Machine-learning estimates, not calculations

Within ML-predicted HSE06, La at a site normally held by Hf as a nearest neighbour of an extra Fe atom between lattice sites in monoclinic HfO2 (remark: shallow levels aren't counted) is found to have a transition level for +1/0 relative to the VBM of 2.61 eV.